Approximate values: calculated results with some random noise added.

The approximate PBE0 functional places the binding energy of the complex for (C_O-Zn_Al)••••• formed from C_O•••••• + Zn_Al′ (energy released on pairing) for C on O's site next to Zn on Al's site in alpha-Al2O3 (R-3c) (remark: C_O–Zn_Al(+5) may not be converged; the host may rearrange around C_O–Zn_Al(+5); C_O(+6) may not be converged) at 3.29 eV.
With the approximate PBE0 functional, the binding energy of the complex for (Ga_Sn-In_Sn)′′ formed from Ga_Sn′ + In_Sn′ (energy released on pairing) for Ga on Sn's site next to In on Sn's site in rutile SnO2 (P42/mnm) works out to about -0.47 eV.
The predicted binding energy of the complex for (Ca_Y-Si_Y)′′ formed from Ca_Y′ + Si_Y′ (energy released on pairing) for Ca on Y's site next to Si on Y's site in cubic Y2O3 (Ia-3), using approximate r2SCAN, is about 0.1 eV.
Approximate HSE06 puts the binding energy of the complex for (Ge_Al-S_N)′′ formed from Ge_Al′ + S_N× + e⁻ (energy released on pairing) for the S–Ge complex (SN–GeAl) in AlN at about 1.2 eV.
[approximate HSE06] The binding energy of the complex for (Sn_Hf-O_i)• formed from Sn_Hf× + O_i• (energy released on pairing) for the O–Sn complex (O_i–Sn_Hf) in baddeleyite-type HfO2 is 0.2 eV.
Note on the vacancy–Si complex (VIn–SiIn) in InP (remark: Si_In–v_In can rearrange into a lower defect; v_In can rearrange into a lower defect): binding energy of the complex for Fermi level in the middle of the gap (energy released on pairing) with approximate HSE06 is about 0.60 eV.
